Learned estimates of DFT results (not calculations)

Calculations on P42/mnm CrO2(100) on P212121 BaSiO3(001) with ML-r²SCAN+rVV10 with HSE06 band edges (remark: this method failed a lab check) yield a φBn of 4.30 eV.
With ML-r²SCAN with HSE06's shift, we obtain for melt-quenched amorphous Zr27.3Hf9.6O41.6N21.5 (remark: a learned potential made the glass; this method failed a lab check) a predicted Tauc-plot optical bandgap of 3.31 eV.